Estimates, from a fitted model

compound | ML-estimated heat of formation [eV/atom]
Bi3InCl2O5 = -1.44
rubidium metazirconate (Rb2ZrO3) = -2.76
HN8C6 = 0.43
Ce0.94Nd0.06O1.925 = -3.81
MgCs6C3SeO13 = -1.94
bromine chloride (BrCl) = -0.12
AgBBr4 = -0.60